Machine-learning estimates, not calculations

Q: What does surrogate r2SCAN+rVV10 give for hafnium nitride (100) (Fm-3m) deposited on RbYS₂(11-20) (R-3m) (remark: this method failed a lab check: work of separation)?
A: The work of separation is 0.84 J/m².

Q: What does surrogate r2SCAN+rVV10 give for P4/nmm TaMoN(001) on I4/mmm Ba3In2O6(001) (remark: this method failed a lab check: work of separation)?
A: The work of separation is 1.56 J/m².